{"compound": "Ge8In2O11Se12Si2", "space_group": "I-4", "method": "ML-r2SCAN", "incompressibility [GPa]": 18.6}
{"compound": "Ge2Sc5Se2", "space_group": "Cmce", "method": "ML-r2SCAN", "plasma energy ħω_p (r2SCAN) [eV]": 1.88}
{"compound": "ThNbO4", "space_group": "I41/a", "system": "(112) surface", "method": "ML-r2SCAN", "surface formation energy [J/m²]": 0.97}
{"compound": "CdGeO4Zn", "space_group": "I-42d", "method": "ML-r²SCAN+U", "predicted energy gap [eV]": 2.09}
{"compound": "Os3Sb2Zr2(11-23) surface", "space_group": "R3m", "system": "from the bulk band edges", "method": "ML-HSE06", "ionisation energy [eV]": 3.96}
{"compound": "PbSn0.5Hf0.5O3–Pb0.5Ba0.5HfO3 heterointerface, pseudomorphic on Ba0.5Pb0.5HfO3(001)", "method": "an ML model of a dielectric-dependent hybrid+SOC", "remark": "this method failed a lab check", "conduction-band edge of Ba0.5Pb0.5HfO3 above that of PbHf0.5Sn0.5O3 [eV]": 0.80}
{"compound": "Ta2Al2Ni2F3", "space_group": "Cmmm", "system": "neutral Ni vacancy, Ni-rich", "method": "ML-r2SCAN", "energy of formation [eV]": 1.94}
{"compound": "Nb3Ru5(131) surface", "space_group": "Cmmm", "method": "ML-r2SCAN", "workfunction [eV]": 4.53}
{"compound": "AuCs4Cu3Se2Te14", "space_group": "P1", "method": "ML-r²SCAN+rVV10", "incompressibility [GPa]": 18.1}
{"compound": "amorphous Si61Mg28Mo11 oxide", "method": "ML-r²SCAN+rVV10", "remark": "a learned potential made the glass", "mass per unit volume [g/cm3]": 2.90}
{"compound": "amorphous phosphorus magnesium oxide (Mg/(P+Mg) = 0.25)", "method": "ML-r²SCAN+rVV10", "remark": "a learned potential made the glass", "Young's modulus [GPa]": 55}
{"compound": "Cr(110)/GaSb(111)A", "method": "ML-r²SCAN+rVV10 with HSE06 band edges", "remark": "this method failed a lab check", "n-SBH [eV]": 0.52}
{"compound": "F4NiSn", "space_group": "C222", "method": "ML-r²SCAN+U", "incompressibility [GPa]": 40.3}
{"compound": "tantalum nickel sulfide", "space_group": "Cmcm", "system": "neutral V(S) defect, sulfur-rich environment", "method": "ML-r²SCAN+rVV10", "energy of formation [eV]": 2.73}
{"compound": "interface between NbN and InAs(110)", "method": "ML-r2SCAN", "specific interface energy γ_i [J/m²]": 0.69}
{"compound": "InGaN2(100) [wurtzite (11-20)] grown on ScAlN2(010) [wurtzite (10-10)]", "method": "ML-r²SCAN+rVV10", "remark": "this method failed a lab check", "W_sep [J/m²]": 2.57}
{"compound": "As2P13", "space_group": "Fmmm", "method": "ML-r²SCAN+rVV10", "modulus of elasticity in shear [GPa]": 22.3}
{"compound": "F2O4SbTa(001) surface", "space_group": "Pnma", "method": "ML-r²SCAN+rVV10", "surface formation energy [J/m²]": 0.85}
{"compound": "Y2Pt3AgGa4", "space_group": "P-4m2", "method": "ML-r2SCAN", "predicted energy gap [eV]": 0.00}
{"compound": "GaOs2Ta", "space_group": "Fm-3m", "method": "ML-r2SCAN", "modulus of elasticity in shear [GPa]": 145}
{"compound": "amorphous Ga77Y23 oxide", "method": "ML-HSE06", "remark": "a learned potential made the glass", "predicted band gap E_g including band-tail states [eV]": 4.37}
{"compound": "Sr8ZnPbO10", "space_group": "C2/m", "method": "ML-PBE0", "ε_s": 33.6}
{"compound": "film of Pt(111) on W2B(101)", "method": "ML-r²SCAN+rVV10", "remark": "this method failed a lab check", "W_sep [J/m²]": 5.24}
{"compound": "BeCoGe", "space_group": "P3112", "method": "ML-r2SCAN", "incompressibility [GPa]": 164}
{"compound": "Co2Th2O6Te", "space_group": "Pnnm", "method": "ML-HSE06", "predicted energy gap [eV]": 1.81}
{"compound": "IrPtRh2", "space_group": "I4/mmm", "method": "ML-r2SCAN", "enthalpy of formation [eV atom⁻¹]": -0.01}
{"compound": "C6H8HgI2N4(001) surface", "space_group": "C2/c", "system": "from the bulk band edges", "method": "ML-r²SCAN+rVV10", "ionisation energy [eV]": 5.93}
{"compound": "scandium disilicate", "space_group": "Fd-3m", "system": "H(i) defect", "method": "an ML model of the study of a defect (r²SCAN, against HSE06's band edges)", "remark": "further charges may be stable", "E_f(defect) at E_F = (E_V + E_C)/2 for the most favorable chemical potentials [eV]": 1.81}
{"compound": "Sn", "space_group": "I41/amd", "system": "dilute Mo solute", "method": "ML-r2SCAN", "dissolution energy from the elemental solute [eV]": 2.18}
{"compound": "Al2O3 with an Al3La overlayer", "method": "ML-r2SCAN", "remark": "a learned potential made the glass", "unrelaxed W_sep [J/m²]": 1.75}
{"compound": "film of Sr(001) on TaC(110)", "method": "ML-r²SCAN+rVV10", "remark": "this method failed a lab check", "W_sep [J/m²]": 2.57}
{"compound": "Rb2Mg3(SO4)3(OH)2·4H2O", "space_group": "Cmc21", "method": "ML-HSE06", "predicted energy gap [eV]": 7.10}